* (ZrO2)0.575(Al2O3)0.198(HfO2)0.228 glass: ML-r2SCAN+rVV10 (remark: a learned potential made the glass) gravimetric density 5.7 g/cm³
* PdSr3As2 (#62), Co_{i} defect: an ML model of the study of a defect (r2SCAN+rVV10, against HSE06's band edges) (remark: further charges may be stable) E_f(defect) at EF = (EV + EC)/2 for the most favorable chemical potentials 1.9 eV
* BaTmPtIn2 (P4/nmm): ML-r²SCAN (remark: 4f levels left out) estimated VBM–CBM gap 0.0 eV
* HgSrAsO4 (P63): ML-r²SCAN E_f -1.8 eV atom⁻¹
* Hg2ZnBe2Te5 (#115), temperature: 300: ML-r2SCAN+rVV10 average lattice thermal conductivity κL at room temperature without isotope scattering (Boltzmann transport equation, r2SCAN) 1.8 W m-1 K-1
* interface of InPSb (Sb content 93.75%) with HgZnTe (Hg content 68.75%), pseudomorphic on MgTe(110): ML-HSE06 + spin-orbit coupling (remark: this method failed a lab check) conduction-band offset (second layer minus the first layer) -0.2 eV
* (110)-oriented V2AlO4F2 surface (#62): ML-r2SCAN+U surface formation energy 1.2 J/m2
* interface of β-AlGaO3 with β-Al0.75In0.25GaO3, pseudomorphic on β-Al0.25Ga1.75O3(010): an ML model of a dielectric-dependent hybrid + spin-orbit coupling (remark: this method failed a lab check) valence-band offset (first layer minus the second layer) 0.0 eV
* Fm-3m BaO(100) on P-31m InSiTe3(0001): ML-r2SCAN+rVV10 with HSE06 band edges valence-band offset (film minus the substrate) 0.1 eV
* WN (10-10)/CdO (100) interface: ML-r2SCAN+rVV10 with HSE06 band edges (remark: this method failed a lab check) φBn -1.1 eV
* Cu (#225), dilute Si impurity: ML-r²SCAN solution energy relative to the elemental solute -0.2 eV
* Cd4MgO5 (#12): ML-r2SCAN+U (remark: without LO-TO splitting) highest optical phonon frequency at Γ 482 1/cm